Approximate values from a learned model for real and hypothetical materials (not calculations).

Crystal, Functional, Interface energy per unit area [J m-2]
film of NiAs on CdTe (110), ML-DFT (r2SCAN), 0.87
film of TiS on β-Ga₂O₃ (100), ML-DFT (r2SCAN), -2.01